Predictions of a model fitted to DFT for materials that may not exist

## ScGaAl (space group Pnma)
ML-DFT (r2SCAN) results
lightness in the CIE L*a*b* color space: 77.8